# Values estimated by a neural network for real and hypothetical materials (not first-principles results)

| Formula | Symmetry | System | Functional | Remark | Result |
|---|---|---|---|---|---|
| CaF5Y | C2/c | Se_F defect | ML-r2SCAN with HSE06 band edges | further charges may be stable | (1−/0) charge transition level above the VBM 4.66 eV |
| MgAg on BAs(001) | - | - | ML-r2SCAN with HSE06 band edges | this method failed a lab check | n-type Schottky barrier height 1.31 eV |
| Ga2Te4Zn | I-4 | Al_Zn defect | ML-r2SCAN+rVV10 with HSE06 band edges | further charges may be stable | (0/1+) charge transition level above the VBM 1.77 eV |
| ZrRh2Pd | P4/mmm | (101) surface | ML-r2SCAN meta-GGA | - | γ_surf 2.35 J m⁻² |